However they are worded, all statements below give machine-learned estimates of the named method's results, not calculations or measurements. Some random noise has been added.

ML-predicted DFT-r2SCAN segregation energy per atom (most stable interface position minus a position inside the semiconductor) for the B_Si substitutional defect at the buried interface of HfGe-covered Si(001) (remark: an idealized interface): -1.31 eV.
The ML-predicted DFT-r2SCAN result for the interfacial segregation energy of As on the Si sublattice at the NbPt$_{2}$/Si(111) interface (remark: an idealized interface) is -0.67 eV.
Property: segregation energy per atom (most stable interface position minus a position inside the semiconductor); system: interstitial Pd at the plane of contact between EuSi$_{2}$ and SiGe(001) (remark: an idealized interface); ML-predicted DFT-r2SCAN value: -2.1 eV.
Q: What is the ML-predicted DFT-r2SCAN segregation energy per dopant atom for Ga substituting for Si at the Gd$_{3}$Si$_{5}$/Si(110) interface (remark: an idealized interface)? A: -0.4 eV.
The ML-predicted DFT-r2SCAN functional places the interfacial segregation energy (energy at the preferred interface site, taking the semiconductor interior as zero) for Pt at an interstitial site at the interface of W on Si(110) (remark: an idealized interface) at -2.2 eV.
The value we adopt for the ML-predicted DFT-r2SCAN best-site segregation energy of Se on a host lattice site sitting between the ErAu film and the Si(111) surface (remark: an idealized interface) is -3.9 eV.
Note on the Te_Si substitutional defect placed at the ScSi (CrB type)-on-Si(111) interface (remark: an idealized interface): interfacial dopant segregation energy with ML-predicted DFT-r2SCAN is about -1.7 eV.
If ML-predicted DFT-r2SCAN is used for CaBi$_{2}$ (relaxed from COD 7226121) on Si(001) with Sb on the Si sublattice at the interface (remark: an idealized interface), the resulting segregation energy (best interface site versus semiconductor bulk, negative values favour pile-up) is -1.9 eV.
[ML-predicted DFT-r2SCAN] The solute segregation energy (energy with the dopant at its preferred interface site less that with it in the semiconductor) for one In atom in place of a host Si atom at the Os/Si(001) interface (remark: an idealized interface) is -1.7 eV.
Using ML-predicted DFT-r2SCAN, we find that the interface segregation energy (lowest-energy interface site minus semiconductor bulk site) for Mg occupying one Si site placed at the ScGa (relaxed from COD 2310243)-on-SiGe(110) interface (remark: an idealized interface) is -2.0 eV.
